Estimated by a model fitted to DFT

## R-3m Bi3Se4(0001) on Pnma Co2Si(101)
ML-estimated r2SCAN+rVV10 results
work of separation: 2.13 J/m²

## Al3Sc(111) on top of Ta-ended TaN(10−11) (tungsten carbide type)
ML-estimated r2SCAN+rVV10 results
remark: this method has passed no lab check, and failed one on pairs that react
work of separation: 3.31 J/m²